InAs (F-43m), As self-interstitial by ML-HSE06 hybrid DFT (remark: further charges may be stable) -> transition level above valence band (0/-1) 0.71 eV
W$_{2}$Ba$_{3}$O$_{9}$ (R-3c), Zr at the W position by ML-r2SCAN with HSE06 band edges (remark: further charges may be stable) -> transition level above valence band (0/-1) 1.30 eV
Sc$_{2}$CBr$_{2}$ (P-3m1), B at the C position by ML-DD-RSH-CAM (remark: further charges may be stable) -> transition level above valence band (0/-1) 1.16 eV
TiCaSiO$_{5}$ (C2/c), Li at the Ca position by ML-r2SCAN with HSE06 band edges (remark: further charges may be stable) -> transition level above valence band (0/-1) 1.24 eV
AlZnPSe (R3m), Fe at the Zn position by ML-r2SCAN with HSE06 band edges (remark: further charges may be stable) -> transition level above valence band (0/-1) 2.31 eV
ScAcO$_{3}$ (P2/m), Sc self-interstitial by ML-r2SCAN with HSE06 band edges (remark: further charges may be stable) -> transition level above valence band (0/-1) 5.13 eV
LaOF (P4/nmm), Eu at the La position by ML-r2SCAN with HSE06 band edges (remark: further charges may be stable) -> transition level above valence band (0/-1) 3.95 eV
Ga$_{2}$Ti$_{3}$Na$_{2}$SiO$_{12}$ (Cmcm), Cr at the Ga position by ML-r2SCAN with HSE06 band edges (remark: further charges may be stable) -> transition level above valence band (0/-1) 4.57 eV
AgInZnAs$_{4}$Se$_{9}$ (P4$_{2}$/mcm), N at the Se position by ML-r2SCAN+rVV10 with HSE06 band edges (remark: further charges may be stable) -> transition level above valence band (0/-1) 0.05 eV
VLuS$_{4}$ (I4$_{1}$/amd), antisite vanadium on the Lu sublattice by ML-DD-RSH-CAM (remark: further charges may be stable) -> transition level above valence band (0/-1) 1.56 eV
TiIn$_{2}$O$_{5}$ (Pnma), Mg at the In position by ML-DD-RSH-CAM (remark: further charges may be stable) -> transition level above valence band (0/-1) 1.83 eV
TaMgLaCaO$_{6}$ (Pc), Li at the Mg position by ML-r2SCAN with HSE06 band edges (remark: further charges may be stable) -> transition level above valence band (0/-1) 1.04 eV
TaInO$_{4}$ (P2/c), W at the Ta position by ML-DD-RSH-CAM (remark: further charges may be stable) -> transition level above valence band (0/-1) 5.22 eV
LaCs$_{3}$Sb$_{2}$O$_{6}$ (P-3m1), Cs self-interstitial by ML-HSE06 hybrid DFT (remark: further charges may be stable) -> transition level above valence band (0/-1) 3.37 eV
NbAsO$_{4}$ (P1), Nb vacancy defect by ML-HSE06 hybrid DFT (remark: further charges may be stable) -> transition level above valence band (0/-1) 1.32 eV
CaSO$_{4}$ (Cmcm), C at the O position by ML-HSE06 hybrid DFT (remark: further charges may be stable) -> transition level above valence band (0/-1) 4.95 eV
Al$_{2}$TeS$_{4}$ (I4/m), Al vacancy defect by ML-r2SCAN+rVV10 with HSE06 band edges (remark: further charges may be stable) -> transition level above valence band (0/-1) 0.49 eV
Ca5Sb2Te2 (Cmce), N on Te's site by ML-r2SCAN+rVV10 with HSE06 band edges (remark: further charges may be stable) -> transition level above valence band (0/-1) 0.04 eV
Zn$_{3}$As$_{2}$ (P4$_{2}$/nmc), Zn self-interstitial by ML-DD-RSH-CAM (remark: further charges may be stable) -> transition level above valence band (0/-1) 0.74 eV
Au$_{2}$CaO$_{4}$ (I4$_{1}$/a), Cl at the O position by ML-DD-RSH-CAM (remark: further charges may be stable) -> transition level above valence band (0/-1) 3.52 eV
MgGeP$_{2}$ (I-42d), Al at the Ge position by ML-r2SCAN with HSE06 band edges (remark: further charges may be stable) -> transition level above valence band (0/-1) 0.11 eV
MnLiAs (P4/nmm), As vacancy defect by ML-r2SCAN with HSE06 band edges (remark: further charges may be stable) -> transition level above valence band (0/-1) 1.29 eV
SiS$_{2}$ (R-3m), Ga at the Si position by ML-r2SCAN+rVV10 with HSE06 band edges (remark: further charges may be stable) -> transition level above valence band (0/-1) 0.63 eV
BaGa$_{5}$Te$_{3}$Au$_{3}$Se$_{7}$ (Pm), Au vacancy defect by ML-r2SCAN+rVV10 with HSE06 band edges (remark: further charges may be stable) -> transition level above valence band (0/-1) 0.07 eV
Cu2CdGeTe4 (I-42m), Cu vacancy by ML-r2SCAN+rVV10 with HSE06 band edges (remark: further charges may be stable) -> transition level above valence band (0/-1) 0.03 eV
InBe$_{4}$LaSe$_{4}$S$_{3}$ (P4$_{2}$), antisite S on the Be sublattice by ML-HSE06 hybrid DFT (remark: further charges may be stable) -> transition level above valence band (0/-1) 1.57 eV
LaLi$_{6}$As$_{3}$ (P31m), Sc at the Li position by ML-HSE06 hybrid DFT (remark: further charges may be stable) -> transition level above valence band (0/-1) 1.41 eV
SbAsO$_{3}$ (P2$_{1}$/c), B at the O position by ML-r2SCAN+rVV10 with HSE06 band edges (remark: further charges may be stable) -> transition level above valence band (0/-1) 2.35 eV
NdInO3 (Ibca), Mg on Nd's site by ML-HSE06 hybrid DFT (remark: further charges may be stable; 4f levels left out) -> transition level above valence band (0/-1) 0.78 eV
ordered BaMg$_{1.2}$Zn$_{0.8}$O$_{3}$ (C2/m), K at the Ba position by ML-HSE06 hybrid DFT (remark: further charges may be stable) -> transition level above valence band (0/-1) 0.35 eV
YSiTe$_{3}$ (P-1), H in an interstitial position by ML-HSE06 hybrid DFT (remark: further charges may be stable) -> transition level above valence band (0/-1) 0.96 eV
InScSe$_{3}$ (Cmc2$_{1}$), Cu at the Sc position by ML-r2SCAN+rVV10 with HSE06 band edges (remark: further charges may be stable) -> transition level above valence band (0/-1) 0.39 eV